According to ML-r²SCAN+rVV10, AgBa2AlSe4 (I-42m) has a vibrational contribution to the free energy at 100 K of 16 meV atom⁻¹.
According to ML-DFT (r2SCAN), HoNb₂O₂₈P₈Rb₃ (P23) has a vibrational contribution to the free energy at 100 K of 88 meV atom⁻¹.
According to ML-DFT (r2SCAN), Ca₂F₂HgO₂ (I4/mmm) has a vibrational contribution to the free energy at 100 K of 44 meV atom⁻¹.
At the ML-DFT (r2SCAN) level, Ag2FeGeS4 (I-42m) shows a vibrational contribution to the free energy at 100 K of 29 meV atom⁻¹.
At the ML-DFT (r2SCAN) level, Mg2Ge2AsP3 (C2) shows a vibrational contribution to the free energy at 100 K of 41 meV atom⁻¹.
According to ML-r²SCAN+U+rVV10, F₆GeInSn (P1) has a vibrational contribution to the free energy at 100 K of 32 meV atom⁻¹.
At the ML-DFT (r2SCAN) level, GaInO₃ (P6₃/mmc) shows a vibrational contribution to the free energy at 100 K of 65 meV atom⁻¹.
According to ML-DFT (r2SCAN), FLaO (R-3m) has a vibrational contribution to the free energy at 100 K of 44 meV atom⁻¹.
According to ML-DFT (r2SCAN), MoRu₂V₃ (P4/mmm) has a vibrational contribution to the free energy at 100 K of 36 meV atom⁻¹.
According to ML-DFT (r2SCAN), Mg₃Zr₅ (Pmm2) has a vibrational contribution to the free energy at 100 K of 26 meV atom⁻¹.
According to ML-DFT (r2SCAN), InZn3S3 (P-1) has a vibrational contribution to the free energy at 100 K of 26 meV atom⁻¹.
According to ML-DFT (r2SCAN), ZnInF6 (R-3) has a vibrational contribution to the free energy at 100 K of 42 meV atom⁻¹.
At the ML-r²SCAN+rVV10 level, HfSe₄Sn₂ (Pbam) shows a vibrational contribution to the free energy at 100 K of 14 meV atom⁻¹.
According to ML-DFT (r2SCAN), GaTa3N6 (P1) has a vibrational contribution to the free energy at 100 K of 72 meV atom⁻¹.
According to ML-DFT (r2SCAN), Ru3B (Pnma) has a vibrational contribution to the free energy at 100 K of 46 meV atom⁻¹.
According to ML-r²SCAN+rVV10, ordered InSb₀.₃₇₅As₀.₅P₀.₁₂₅ (I4/mcm) has a vibrational contribution to the free energy at 100 K of 13 meV atom⁻¹.
According to ML-r²SCAN+U, CrLaMnO₈Sr₃ (Amm2) has a vibrational contribution to the free energy at 100 K of 57 meV atom⁻¹.
According to ML-r²SCAN+rVV10, CuIn₂RhTe₄ (I-42m) has a vibrational contribution to the free energy at 100 K of 13 meV atom⁻¹.
According to ML-r²SCAN+rVV10, CaN (P-62m) has a vibrational contribution to the free energy at 100 K of 59 meV atom⁻¹.
At the ML-r²SCAN+rVV10 level, ordered Na₀.₅Li₀.₅AcOTe (P4/nmm) shows a vibrational contribution to the free energy at 100 K of 30 meV atom⁻¹.
At the ML-DFT (r2SCAN) level, C₂CrFeMo₂Y (C2/m) shows a vibrational contribution to the free energy at 100 K of 54 meV atom⁻¹.
According to ML-DFT (r2SCAN), Cd₂LiNb₂O₁₅Ta₃ (C2/c) has a vibrational contribution to the free energy at 100 K of 64 meV atom⁻¹.
At the ML-DFT (r2SCAN) level, Bi₃Co₃Fe₂Nb₄P₂ (P2₁) shows a vibrational contribution to the free energy at 100 K of 33 meV atom⁻¹.
According to ML-DFT (r2SCAN), BaIrO₆Pd (P-31c) has a vibrational contribution to the free energy at 100 K of 63 meV atom⁻¹.